Task: estimate the ML-DD-RSH-CAM result for a Li_Mg center in cubic magnesium sulfide (Fm-3m) (remark: further charges may be stable).
Answer: (0/-1) acceptor level above the valence band 0.47 eV

Task: estimate the ML-r2SCAN with HSE06 band edges result for a N_Se center in monoclinic LaCuSe2 (P21/c) (remark: further charges may be stable).
Answer: (0/-1) acceptor level above the valence band 0.00 eV

Q: What does ML-HSE give for a N_Se center in trigonal Zn2SeS (P3m1) (remark: further charges may be stable)?
A: The (0/-1) acceptor level above the valence band is 0.10 eV.

Q: What does ML-HSE give for a Li_Zn center in tetragonal ZnGa2SnP4 (I-42m) (remark: further charges may be stable)?
A: The (0/-1) acceptor level above the valence band is 0.03 eV.